Approximate values from a learned model for possibly hypothetical materials.

Calculations on the niobium–bismuth anti-site defect pair in NbFeBi (F-43m) (charge: 0) with ML-DFT (r2SCAN) yield an antisite pair formation energy (nearby sites) of 2.96 eV.

With ML-DFT (r2SCAN), we obtain for Pd and Rh on each other's sites in Ca8Rh2Pd3 (C2/m) (charge: 0) an antisite pair formation energy (nearby sites) of -0.02 eV.

Calculations on B and Ir on each other's sites in Mn2Ir6B (Amm2) (charge: 0) with ML-DFT (r2SCAN) yield an antisite pair formation energy (nearby sites) of 2.63 eV.

With ML-DFT (r2SCAN), we obtain for the gallium–magnesium anti-site defect pair in Mg₂Pt₅Ga (Pbam) (charge: 0) an antisite pair formation energy (nearby sites) of 0.92 eV.

Calculations on the magnesium–mercury anti-site defect pair in HgMgTe₂ (P-4m2) (charge: 0) with ML-r2SCAN+rVV10 yield an antisite pair formation energy (nearby sites) of 0.01 eV.

With ML-DFT (r2SCAN), we obtain for the platinum–titanium anti-site defect pair in TiPtAs (Pnma) (charge: 0) an antisite pair formation energy (nearby sites) of 1.59 eV.

Calculations on the lithium–selenium anti-site defect pair in Li₂Mo₃Se₄ (R-3) (charge: 0) with ML-DFT (r2SCAN) yield an antisite pair formation energy (nearby sites) of 3.86 eV.

Calculations on the germanium–tantalum anti-site defect pair in GeTa₂O₆ (Cc) (charge: 0) with ML-DFT (r2SCAN) yield an antisite pair formation energy (nearby sites) of 3.62 eV.

With ML-DFT (r2SCAN), we obtain for U and K on each other's sites in K2Li4UO6 (P-3m1) (charge: 0) an antisite pair formation energy (nearby sites) of 5.17 eV.

Calculations on Np and Sc on each other's sites in Np12Sc4SbAs7S8 (P3m1) (charge: 0) with ML-DFT (r2SCAN) yield an antisite pair formation energy (nearby sites) of 0.25 eV.

Calculations on the aluminum–hafnium anti-site defect pair in Hf₂PtAl₂ (P4/mbm) (charge: 0) with ML-DFT (r2SCAN) yield an antisite pair formation energy (nearby sites) of 2.44 eV.

With ML-r2SCAN+rVV10, we obtain for the sodium–indium anti-site defect pair in NaIn₃P₂Se₂ (P-4m2) (charge: 0) an antisite pair formation energy (nearby sites) of 1.45 eV.

With ML-DFT (r2SCAN), we obtain for the rhodium–iridium anti-site defect pair in Ti₂Rh₅Ir (Amm2) (charge: 0) an antisite pair formation energy (nearby sites) of -0.03 eV.

Calculations on the strontium–gallium anti-site defect pair in Sr₃Ga₂N₄ (C2/c) (charge: 0) with ML-DFT (r2SCAN) yield an antisite pair formation energy (nearby sites) of 3.89 eV.

Calculations on the nickel–manganese anti-site defect pair in MnNiGe (Pnma) (charge: 0) with ML-DFT (r2SCAN) yield an antisite pair formation energy (nearby sites) of 1.04 eV.

Calculations on the zinc–potassium anti-site defect pair in K₂Zn₂ZrS₅ (Cmc2₁) (charge: 0) with ML-DFT (r2SCAN) yield an antisite pair formation energy (nearby sites) of 2.09 eV.

With ML-DFT (r2SCAN), we obtain for the tellurium–sulfur anti-site defect pair in Bi₄TeS₅ (P2₁/m) (charge: 0) an antisite pair formation energy (nearby sites) of 0.29 eV.

With ML-r2SCAN+rVV10, we obtain for the iron–strontium anti-site defect pair in SrFe₂As₂ (R-3m) (charge: 0) an antisite pair formation energy (nearby sites) of 4.05 eV.

With ML-DFT (r2SCAN), we obtain for the platinum–lanthanum anti-site defect pair in Ca₆LaPt₃ (P6₃mc) (charge: 0) an antisite pair formation energy (nearby sites) of 3.09 eV.

Calculations on La and Mg on each other's sites in La4Mg7Sb6 (C2/m) (charge: 0) with ML-DFT (r2SCAN) yield an antisite pair formation energy (nearby sites) of 1.83 eV.

Calculations on the barium–yttrium anti-site defect pair in CsBaYBr₆ (P-31c) (charge: 0) with ML-r2SCAN+rVV10 yield an antisite pair formation energy (nearby sites) of 1.37 eV.

With ML-DFT (r2SCAN), we obtain for the nitrogen–oxygen anti-site defect pair in Gd₃ONSe₂ (C2/m) (charge: 0) an antisite pair formation energy (nearby sites) of 0.27 eV.

Calculations on the cobalt–beryllium anti-site defect pair in CeCoBeGe₂ (I-4m2) (charge: 0) with ML-DFT (r2SCAN) yield an antisite pair formation energy (nearby sites) of 0.29 eV.

With ML-DFT (r2SCAN), we obtain for Ir and Ge on each other's sites in IrGe4 (P3121) (charge: 0) an antisite pair formation energy (nearby sites) of 2.45 eV.

Calculations on the sulfur–selenium anti-site defect pair in Ni₂SeS (R3m) (charge: 0) with ML-DFT (r2SCAN) yield an antisite pair formation energy (nearby sites) of 0.09 eV.

Calculations on the boron–silicon anti-site defect pair in Os₅Si₂B (I4/mcm) (charge: 0) with ML-DFT (r2SCAN) yield an antisite pair formation energy (nearby sites) of 0.81 eV.

With ML-DFT (r2SCAN), we obtain for the zinc–silicon anti-site defect pair in Y₆Zn₄Ga₁₁Si₉Rh₁₂ (P2₁) (charge: 0) an antisite pair formation energy (nearby sites) of 0.03 eV.

With ML-DFT (r2SCAN), we obtain for the ruthenium–silicon anti-site defect pair in Ru₂Si (Pnma) (charge: 0) an antisite pair formation energy (nearby sites) of 1.64 eV.

With ML-DFT (r2SCAN), we obtain for the copper–titanium anti-site defect pair in Cu₂TiIn (Fm-3m) (charge: 0) an antisite pair formation energy (nearby sites) of 1.21 eV.

With ML-DFT (r2SCAN), we obtain for the iridium–silicon anti-site defect pair in Ca₃Ir₄Si₄ (I-43m) (charge: 0) an antisite pair formation energy (nearby sites) of 2.90 eV.

Calculations on In and Ga on each other's sites in In26GaP27 (F-43m) (charge: 0) with ML-r2SCAN+rVV10 yield an antisite pair formation energy (nearby sites) of -0.19 eV.

With ML-DFT (r2SCAN), we obtain for the magnesium–antimony anti-site defect pair in SrMg₂Sb₂ (Fmmm) (charge: 0) an antisite pair formation energy (nearby sites) of 3.74 eV.